{"compound": "ZnBeSe2", "space_group": "R3m", "system": "(11-20) surface", "method": "ML-r2SCAN+rVV10", "estimated E_gap at the surface [eV]": 2.74}
{"compound": "VON(100) surface", "space_group": "P21/c", "method": "ML-DFT (r2SCAN)", "estimated E_gap at the surface [eV]": 1.15}
{"compound": "Pr3Bi3TeSe6S6(110) surface", "space_group": "Cm", "method": "ML-DFT (r2SCAN)", "remark": "4f levels left out", "estimated E_gap at the surface [eV]": 0.85}
{"compound": "BaMg3O4(010) surface", "space_group": "Pmn21", "method": "ML-DFT (r2SCAN)", "estimated E_gap at the surface [eV]": 2.98}
{"compound": "Na2PdCl4(101) surface", "space_group": "P4/ncc", "method": "ML-DFT (r2SCAN)", "estimated E_gap at the surface [eV]": 1.33}
{"compound": "Al2GaP3(001) surface", "space_group": "I-4m2", "method": "ML-r2SCAN+rVV10", "estimated E_gap at the surface [eV]": 1.40}
{"compound": "Ni3Fe4(AsO4)6(01-1) surface", "space_group": "P-1", "method": "ML-r2SCAN+U", "estimated E_gap at the surface [eV]": 2.17}
{"compound": "MgV3O8(001) surface", "space_group": "C2/m", "method": "ML-r2SCAN+U", "estimated E_gap at the surface [eV]": 0.98}
{"compound": "Rb2SiAs2(010) surface", "space_group": "Ibam", "method": "ML-r2SCAN+rVV10", "estimated E_gap at the surface [eV]": 1.36}
{"compound": "P2S3(101) surface", "space_group": "P-1", "method": "ML-r2SCAN+rVV10", "estimated E_gap at the surface [eV]": 2.31}
{"compound": "La2OSeH2(10-14) surface", "space_group": "R-3m", "method": "ML-DFT (r2SCAN)", "estimated E_gap at the surface [eV]": 2.73}
{"compound": "CaCO2", "space_group": "R-3m", "system": "(11-20) surface", "method": "ML-DFT (r2SCAN)", "estimated E_gap at the surface [eV]": 4.03}
{"compound": "Zn2CdOS2(110) surface", "space_group": "Cmc21", "method": "ML-r2SCAN+rVV10", "estimated E_gap at the surface [eV]": 1.61}
{"compound": "H5V3O10(001) surface", "space_group": "P-1", "method": "ML-r2SCAN+rVV10", "estimated E_gap at the surface [eV]": 2.76}
{"compound": "CsScO2(11-24) surface", "space_group": "P63/mmc", "method": "ML-DFT (r2SCAN)", "estimated E_gap at the surface [eV]": 2.57}
{"compound": "MnTi2O5(023) surface", "space_group": "Cmcm", "method": "ML-r2SCAN+U", "estimated E_gap at the surface [eV]": 1.74}
{"compound": "FrCrO3Cl(021) surface", "space_group": "P21/c", "method": "ML-DFT (r2SCAN)", "estimated E_gap at the surface [eV]": 2.98}
{"compound": "AlVO4(110) surface", "space_group": "C2/m", "method": "ML-r2SCAN+U", "estimated E_gap at the surface [eV]": 2.45}
{"compound": "Ag2ZrO3(11-3) surface", "space_group": "C2/m", "method": "ML-r2SCAN+rVV10", "estimated E_gap at the surface [eV]": 1.51}
{"compound": "Rb3Sn2Br9(0001) surface", "space_group": "P63/mmc", "method": "ML-r2SCAN+rVV10", "estimated E_gap at the surface [eV]": 1.17}
{"compound": "Tl2Ti4O9(20-1) surface", "space_group": "C2/m", "method": "ML-DFT (r2SCAN)", "estimated E_gap at the surface [eV]": 2.84}
{"compound": "Ag7Se3ICl12(111) surface", "space_group": "C2/c", "method": "ML-DFT (r2SCAN)", "estimated E_gap at the surface [eV]": 1.33}
{"compound": "Na2SbO2(AsO4)", "space_group": "C2/c", "system": "(001) surface", "method": "ML-DFT (r2SCAN)", "estimated E_gap at the surface [eV]": 2.70}
{"compound": "Al16O23(010) surface", "space_group": "P1", "method": "ML-DFT (r2SCAN)", "estimated E_gap at the surface [eV]": 2.23}
{"compound": "Mg4TeSe2O(001) surface", "space_group": "P-4m2", "method": "ML-r2SCAN+rVV10", "estimated E_gap at the surface [eV]": 1.25}
{"compound": "TlAcGeS4(012) surface", "space_group": "P21/m", "method": "ML-r2SCAN+rVV10", "estimated E_gap at the surface [eV]": 2.51}
{"compound": "GaAs(100) surface", "space_group": "F-43m", "method": "ML-DFT (r2SCAN)", "estimated E_gap at the surface [eV]": 0.92}
{"compound": "CsVO3(10-10) surface", "space_group": "P63/mmc", "method": "ML-r2SCAN+U+rVV10", "estimated E_gap at the surface [eV]": 2.72}
{"compound": "In2AlSb3", "space_group": "C2/m", "system": "(100) surface", "method": "ML-r2SCAN+rVV10", "estimated E_gap at the surface [eV]": 0.62}
{"compound": "C14H16N8O4Pt(10-1) surface", "space_group": "P-1", "method": "ML-r2SCAN+rVV10", "estimated E_gap at the surface [eV]": 2.37}
{"compound": "YGaO3(201) surface", "space_group": "C2", "method": "ML-DFT (r2SCAN)", "estimated E_gap at the surface [eV]": 3.54}
{"compound": "NaSrBS3(001) surface", "space_group": "Pnma", "method": "ML-DFT (r2SCAN)", "estimated E_gap at the surface [eV]": 2.68}